Properties predicted by machine learning for materials that may not exist (not first-principles results)

Task: estimate the ML-r²SCAN+rVV10 result for NdTe(100) on Al(100) (remark: this method failed a lab check).
Answer: work of separation 1.19 J/m²

Task: estimate the ML-r²SCAN+rVV10 result for Gd2 Ge1 I2 (space group No. 164).
Answer: hole mass 1.07 m_e

Q: What does ML-DFT-r2SCAN give for a neutral vacant Li site (Va_Li) in At1 Li1 O6 Sr2 (space group No. 2) (Li-rich growth conditions)?
A: The formation energy is 5.07 eV.

Task: estimate the ML-DFT-r2SCAN result for Bi3 Cd2 Cu6 O17 (space group No. 63).
Answer: formation energy -0.82 eV/atom

Task: estimate the ML-r²SCAN+rVV10 result for a (100)-oriented surface of Ge1 Mn1 Na2 S4 (space group No. 82).
Answer: ionization potential 5.79 eV

Task: estimate the ML-r²SCAN+rVV10 result for Hf3 In1 Rb13 Se14 (space group No. 62).
Answer: bulk modulus 17.8 GPa

Q: What does ML-HSEsol give for La2CaO4 (space group P21/c)?
A: The estimated band gap is 5.22 eV.

Q: What does an ML model of the study of a defect (r²SCAN+rVV10, against HSE06's band edges) give for the H interstitial (H_i) in Cd1 Hg2 Se3 (space group No. 9) (remark: further charges may be stable)?
A: The defect's formation energy in mid-gap, under the growth that favours it is 0.78 eV.

Task: estimate the ML-r²SCAN+rVV10 result for Ag1 Cl5 K1 Y1 (space group No. 15) (300 K).
Answer: isotopically pure lattice thermal conductivity 0.47 W/(m K)

Q: What does ML-r²SCAN+rVV10 give for PbF2(110) on RuAl(100), fit 2 (remark: this method failed a lab check)?
A: The work of separation is 1.71 J/m².

Task: estimate the ML-DFT-r2SCAN result for Ca1 F8 Y2 (space group No. 97).
Answer: hole mass 5.4 m_e

Q: What does ML-DFT-r2SCAN give for SrMg2CuAg (space group I4/mmm)?
A: The formation energy is -0.09 eV/atom.

Q: What does ML-DFT-HSE06 give for interstitial Nb in LuNbS4 (space group C2/c) (remark: further charges may be stable)?
A: The transition level above valence band (+1/0) is 1.46 eV.

Q: What does ML-DFT-r2SCAN give for Ge and Sr on each other's sites in SrAl3Ge2 (space group P4/nmm) (charge: 0)?
A: The energy to exchange two nearby atoms is 3.34 eV.

Q: What does ML-DFT-r2SCAN give for Li/c-BN(001)?
A: The interface energy is 2.37 J/m².

Task: estimate the ML model of a dielectric-dependent hybrid with spin–orbit coupling result for the NaNbO3–PbHfxGe1−xO3 (x = 0.25) heterointerface (substrate: SrTiO3(001)) (remark: this method failed a lab check).
Answer: hole barrier from the first layer into the second -0.95 eV

Q: What does ML-r²SCAN+rVV10 give for a (001)-oriented surface of Li2 P2 S6 (space group No. 12)?
A: The surface energy is 0.15 J/m2.

Task: estimate the ML-DFT-r2SCAN result for S6 Th1 Tl2 V2 (space group No. 12).
Answer: formation energy -1.25 eV/atom

Q: What does ML-r²SCAN+rVV10 with HSE06 band edges give for Pnma GeSe(001) on Fd-3m N(100)?
A: The valence offset (film less substrate) is 3.31 eV.

Q: What does ML-r²SCAN+rVV10 give for amorphous As27Ga20S44Se9 (remark: a learned potential made the glass)?
A: The formation energy is -0.33 eV/atom.

Q: What does an ML model of a dielectric-dependent hybrid with spin–orbit coupling give for the PbSnO3–BaSnxTi1−xO3 (x = 0.25) heterointerface (substrate: Ba0.5Sr0.5HfO3(001)) (remark: this method failed a lab check)?
A: The electron barrier from the first layer into the second is -0.08 eV.

Task: estimate the ML-DFT-r2SCAN result for a (107)-oriented surface of Hf4 N3 (space group No. 139).
Answer: work function 2.89 eV

Task: estimate the ML-DFT-r2SCAN result for the (10-11) surface of Na10Nb4Mo2O21 (space group R-3).
Answer: surface energy 0.61 J/m2

Task: estimate the ML-DFT-PBEsol result for Al4 As3 (space group No. 166).
Answer: bulk modulus 69 GPa